crystal  space group  functional  daylight transmission at 10 nm thickness [%]
Sr3Pd7Al2  R-3m  ML-r²SCAN  30.5
TaGaRePt  Pmmm  ML-r²SCAN  18.8
BaCoSi2  Cmcm  ML-r²SCAN  39.7
Ir2Cu2Zn5  P3m1  ML-r²SCAN  26.0
Mg4Si3Cu  P4/mmm  ML-r²SCAN  25.4
RhZn2Ge  I4/mmm  ML-r²SCAN  23.9
Sc4Ni3Zn2  C2/m  ML-r²SCAN  29.5
Sc3Ni2In  P4/mmm  ML-r²SCAN  34.7
HfRu2Ir  Amm2  ML-r²SCAN  14.8
Sc3SrIn4  R-3m  ML-r²SCAN  22.8
Al4Zn5Ga10Au18  P-4  ML-r²SCAN  17.7
YCa14In  P4/mmm  ML-r²SCAN  58.8
Al3RhCo2Sn3  P-62m  ML-r²SCAN  19.0
V2Pd9As  P4/mmm  ML-r²SCAN  14.8
UMn2Ge2  I4/mmm  ML-r²SCAN  26.5
ZrFe4Pb  F-43m  ML-r²SCAN  19.2
Zr6BSb2  P-62m  ML-r²SCAN  26.7
MgTa3Ru4  Pmmm  ML-r²SCAN  14.8
Sc4AuC2Sb  P-6m2  ML-r²SCAN  25.7
Y3Rh8B6  Fmmm  ML-r²SCAN  26.3
La2Pd4U3Zn  P-4m2  ML-r²SCAN  27.1
SmMnGe4  Cmcm  ML-r²SCAN  17.1
In2Cu2Te13Pd2Au2  Cmcm  ML-r2SCAN+rVV10  27.4
Mg2Al  I4/mmm  ML-r2SCAN+rVV10  15.5